Surrogate-model predictions

{"formula": "R-3m Cs2O(0001) on P3121 GaPO4(0001)", "xc": "surrogate r²SCAN+rVV10", "work per unit area to separate the interface into two free surfaces [J/m^2]": 1.14}
{"formula": "Fe3Al2Si4(001) deposited on PbS(111)", "xc": "surrogate r²SCAN+rVV10", "remark": "this method failed a lab check: work of separation", "work per unit area to separate the interface into two free surfaces [J/m^2]": 1.32}
{"formula": "Pt(111) on B-ended VB2(0001) (aluminium diboride structure)", "xc": "surrogate r²SCAN+rVV10", "remark": "this method has passed no lab check, and failed one on pairs that react", "reversible work per unit area to separate the interface into two free surfaces [J/m^2]": 3.75}
{"formula": "CuPd(110)/AlF3(11−20) (rhombohedral trifluoride type) interface", "xc": "surrogate r²SCAN+rVV10", "remark": "this method failed a lab check: a work of adhesion's change between two substrates", "reversible work per unit area to separate the interface into two free surfaces [J/m^2]": 0.33}
{"formula": "In(101)/IrO2(110) (rutile type) interface", "xc": "surrogate r²SCAN+rVV10", "remark": "this method has passed no lab check, and failed one on pairs that react", "reversible work per unit area to separate the interface into two free surfaces [J/m^2]": 2.3}
{"formula": "Ag(111) deposited on Mo3Ge(100)", "xc": "surrogate r²SCAN+rVV10", "work per unit area to separate the interface into two free surfaces [J/m^2]": 2.47}
{"formula": "TbZn(110) deposited on SrO(100)", "xc": "surrogate r²SCAN+rVV10", "remark": "this method failed a lab check: work of separation", "work per unit area to separate the interface into two free surfaces [J/m^2]": 1.02}
{"formula": "YbHg(111) deposited on HgIn(11-20)", "xc": "surrogate r²SCAN+rVV10", "work per unit area to separate the interface into two free surfaces [J/m^2]": 1.85}
{"formula": "HfMo2(110) deposited on Os(10-10)", "xc": "surrogate r²SCAN+rVV10", "work per unit area to separate the interface into two free surfaces [J/m^2]": 5.68}
{"formula": "TiGa3(112) deposited on Au(110)", "xc": "surrogate r²SCAN+rVV10", "work per unit area to separate the interface into two free surfaces [J/m^2]": 2.33}
{"formula": "rhombohedral Al2O3(0001) deposited on RbLuSe2(10-14)", "xc": "surrogate r²SCAN+rVV10", "work per unit area to separate the interface into two free surfaces [J/m^2]": 1.16}
{"formula": "TbZn(110) deposited on K2O(111)", "xc": "surrogate r²SCAN+rVV10", "remark": "this method failed a lab check: work of separation", "work per unit area to separate the interface into two free surfaces [J/m^2]": 0.87}
{"formula": "C2/m Ni3Sn4(20-1) on P63/mmc Nb4AlC3(0001)", "xc": "surrogate r²SCAN+rVV10", "work per unit area to separate the interface into two free surfaces [J/m^2]": 3.57}
{"formula": "Cmcm Sr2Ta2O7(010) on P4/nmm BiOCl(001)", "xc": "surrogate r²SCAN+rVV10", "work per unit area to separate the interface into two free surfaces [J/m^2]": 0.38}
{"formula": "Co2FeSi(110) deposited on InN(11-20)", "xc": "surrogate r²SCAN+rVV10", "remark": "this method failed a lab check: work of separation", "work per unit area to separate the interface into two free surfaces [J/m^2]": 2.63}
{"formula": "Li(110) deposited on Ba2PbO4(001)", "xc": "surrogate r²SCAN+rVV10", "remark": "this method failed a lab check: work of separation", "work per unit area to separate the interface into two free surfaces [J/m^2]": 1.69}